# Learned estimates of DFT results for possibly hypothetical materials (not simulated directly)

ML-hybrid DFT (HSE06) predicts that the C7H9Cl4Hg2NO(-111) surface in P-1 (from the bulk band edges) has an ionization potential of 7.71 eV.

ML-DFT (r2SCAN) predicts that Pd9Cu2Pt in P4/mmm has a mean linear thermal expansion at 300 K of 12.3 ppm/K.

ML-r2SCAN+rVV10, without spin-orbit coupling, averaged at 300 K, over all directions predicts that Cs4UPaTiSe10 in P-1 has a mean hole mass of 1.50 mₑ.

ML-DFT (r2SCAN) gives the (10-3) surface of BaSn2Si3O9 in P-1 (from the bulk band edges) an ionization potential of 5.85 eV.

ML-r2SCAN with hybrid band edges gives a-Si0.9Al0.1O1.19N0.51 on top of 4H-SiC (remark: a learned potential made the glass; this method failed a lab check) an electron barrier of 2.31 eV.

ML-r2SCAN+rVV10 gives non-crystalline Al0.65Y0.15La0.12Mg0.08O1.46 (remark: a learned potential made the glass) a formation energy of -3.38 eV/atom.

ML-hybrid DFT (HSE06) predicts that SrZr(BO3)2 in R-3c has an electronic permittivity of 3.03.

ML-DFT (r2SCAN) gives Sc16InAs7Se32 in P-43m an estimated band gap of 0.19 eV.

ML-r2SCAN with HSE06's shift predicts that non-crystalline P0.61Si0.22Sn0.17 (remark: a learned potential made the glass; this method failed a lab check) has an estimated Tauc gap of 0.94 eV.

ML-r2SCAN with HSE06's shift gives non-crystalline Ca0.6Mg0.34Si0.06O1.06 (remark: a learned potential made the glass; this method failed a lab check) an estimated Tauc gap of 4.53 eV.

ML-DFT (r2SCAN) predicts that a dilute Nb solute in W in Im-3m has a heat of solution from its element of -0.31 eV.

ML-DFT (r2SCAN) gives amorphous Hf44Al39Si13Ti4 oxide (remark: a learned potential made the glass) a static dielectric constant of 12.7.

an ML model of a dielectric-dependent hybrid+SOC gives La0.5Bi0.5ScO3/SrHfO3 on Ca0.5Pb0.5Zr0.5Sn0.5O3(001) (remark: this method failed a lab check) an electron barrier from the first layer into the second of 1.34 eV.

ML-hybrid DFT (HSE06) predicts that K3Sc2UTe6 in C2/m has an estimated band gap of 1.13 eV.

ML-r2SCAN on a learned potential's paths predicts that Cu vacancy (V(Cu)) diffusion in Cu2Ge in P-62m (path: the easiest) has a migration barrier of 0.39 eV.

ML-r2SCAN+rVV10 predicts that RbAsPd3BrF9 in P-1 has a mean lattice thermal conductivity with one isotope of each element at 300 K by the Boltzmann equation in r2SCAN of 0.78 W/(m K).

ML-r2SCAN+rVV10 gives amorphous Si84Co16 oxynitride with 18% N (remark: a learned potential made the glass) a formation energy of -2.44 eV/atom.

ML-DFT (r2SCAN) gives crystalline ZnTl on amorphous Al2O3 with 2 O/nm² between them (remark: a learned potential made the glass; this method failed a lab check) an effective work function of 4.44 eV.

ML-DFT (r2SCAN) gives the Cs2Zn3SiP4(001) surface in C222 an ionization potential of 1.25 eV.

ML-r2SCAN+rVV10 gives Ir(001)/scheelite-structured CaMoO4(112) (remark: this method failed a lab check) a work of separation of 1.02 J/m².

ML-r2SCAN+rVV10 with HSE06 band edges predicts that 1L BiOCl/TaS2 (remark: this method failed a lab check) has an electron barrier of 1.42 eV.

ML-DFT (r2SCAN) gives Sc2HfN2 in Immm a plasma frequency of 4.05 eV.

ML-HSE06+D3 predicts that KZnInAs2 in Pnma has an estimated band gap of 0.74 eV.

ML-DFT (r2SCAN) predicts that amorphous Si68Fe32 oxide (remark: a learned potential made the glass) has a static dielectric constant of 5.36.